{"compound": "1L MoS₂ in contact with Mo (111)", "method": "ML-r2SCAN+rVV10", "work of adhesion W_adh for rigid separation [J/m2]": 2.12}
{"compound": "Ge₇SiO₁₆", "space_group": "P2", "method": "ML-HSE06", "estimated bandgap energy [eV]": 5.41}